Estimates, from a fitted model

# ML-estimated formation energy [eV per atom]; ML-estimated volume per atom [Å³]
Ni₂PuAl, -0.46, 16.07
PaBr₃, -1.78, 31.8
La₂ThCoW₁₄, 0.05, 18.19
Th2MnN3, -1.59, 14.55
Cs2NaPuF6, -3.49, 19.16
DyTh, -0.04, 32.2
U3HgO10 [P-1], -2.81, 15.96
Th₄Zn₂PdPb, -0.53, 25.7
U₂GeH₄O₁₀, -2.24, 12.77
UMoS6, -0.98, 22.5
thorium monoxide (ThO), -3.09, 16.29
U3Al, -0.15, 21.0
plutonium beryllide (PuBe₁₃), -0.15, 9.68
Ac₂BH₃O₆, -2.62, 11.77
U₂Zn₃As₆, -0.63, 21.0
PuSiO₄, -3.34, 12.43